Estimates, from a fitted model

Columns: ML-estimated refraction index; ML-estimated highest zone-center phonon frequency [cm⁻¹]; ML-estimated formation enthalpy [eV atom⁻¹]
Ca0.35Sr0.33Ba0.304Pb0.016F2 is 1.46 390 -4.1
Zn2MgCrO6 is 2.09 870 -2.0
Zn₇Sn₃O₁₂F₂ is 1.92 740 -1.9
CrF₆ is 1.60 850 -2.0
PBr₂O₂F₆ is 1.54 1100 -1.6
Sr₃ZnSb₂O₉ is 1.92 770 -2.5
CuCr0.97Ni0.03O2 is 2.48 720 -1.7
Na4O29P2Sn2Ta8 is 2.06 1100 -2.8
KDy(WS4)2 (C2/c) is 2.61 480 -1.0
H₂KO₆PSi is 1.55 2400 -2.3
ScBi₂FO₄ (P4/mmm) is 2.26 640 -2.3
SrV₂Zn₃H₂O₁₀ (R3̄m) is 1.95 1700 -2.1
LiTe2 is 3.82 240 -0.53
Na2PdSe2 is 2.87 240 -0.9
Cs₃CaZnCl₇ is 1.64 300 -2.3
SrTi(SiO₃)₃ is 1.73 1100 -3.2